ML estimates for real and hypothetical materials (not first-principles results).

When K5Fe5Se6S4 in C2/c is calculated with ML-r2SCAN and HSE06, the ε(0) is 9.4.
We ran ML-DFT-r2SCAN on RaCr4O13 in C2/c, monoclinic and found that its ε(0) is 7.5.
We ran ML-DFT-r2SCAN on Zn3InGaSe6 in R3m, rhombohedral and found that its ε(0) is 10.5.
When Ba3Cr2O9 in C2/c is calculated with ML-DFT-HSE06, the ε(0) is 13.1.
We ran ML-r2SCAN and r2SCAN+rVV10 on NiHfS3 in P-31c, trigonal and found that its ε(0) is 22.6.
We ran ML-r2SCAN and r2SCAN+rVV10 on AgCrHfS4 in Imma, orthorhombic and found that its ε(0) is 17.9.
When MgGe(BO3)2 in R-3, rhombohedral is calculated with ML-DFT-r2SCAN, the ε(0) is 8.2.
We ran ML-DFT-r2SCAN on RaSr11Al4O16F4 in P422, tetragonal and found that its ε(0) is 15.8.
We ran ML-DFT-r2SCAN on Nb2Sb4O15 in P-1, triclinic and found that its ε(0) is 18.5.
We ran ML-r2SCAN and r2SCAN+rVV10 on CaAgInSe3 in P1, triclinic and found that its ε(0) is 10.8.
We ran ML-DFT-r2SCAN on In2Ga4Cu3O12 in Imma and found that its ε(0) is 12.3.
When NaBiFeTaO6 in R3, rhombohedral is calculated with ML-r2SCAN+U and HSE06, the ε(0) is 40.2.
We ran ML-DFT-r2SCAN on Ag2InTlSe2Ba2 in P1, triclinic and found that its ε(0) is 20.0.
We ran ML-r2SCANh on Cd4Ge16Te16S3O in P-1 and found that its ε(0) is 26.9.
When stannous iodide in R-3m, rhombohedral is calculated with ML-r2SCAN and r2SCAN+rVV10, the ε(0) is 27.0.
When CdSn3Se7 in P2_1, monoclinic is calculated with ML-r2SCAN and r2SCAN+rVV10, the ε(0) is 11.6.
When BiAlSeO6 in P-31c is calculated with ML-r2SCAN+U and HSE06, the ε(0) is 23.9.
We ran ML-r2SCAN and r2SCAN+rVV10 on Al10In3Ga2As6P9 in Cc, monoclinic and found that its ε(0) is 10.8.
We ran ML-r2SCAN+U and HSE06 on MnCrF5 in C2/c, monoclinic and found that its ε(0) is 7.8.
When NiMoF5·2H2O in Imma is calculated with ML-r2SCAN+U and HSE06, the ε(0) is 5.40.
We ran ML-DFT-HSE06 on PbZr3O7 in Cm, monoclinic and found that its ε(0) is 35.4.
When SmLu3O6 in C2/c, monoclinic is calculated with ML-DFT-r2SCAN, the ε(0) is 14.0.
When Cs2Te5 in C2/m, monoclinic is calculated with ML-HSEsol, the ε(0) is 18.3.
We ran ML-DFT-r2SCAN on Li7SbO6 in R3, rhombohedral and found that its ε(0) is 9.5.